Surrogate-model predictions

3C-SiC, Cl on C's site next to interstitial Li by ML-predicted HSE06 (remark: shallow levels aren't counted) → +3/+2 thermodynamic level (from VBM) 1.03 eV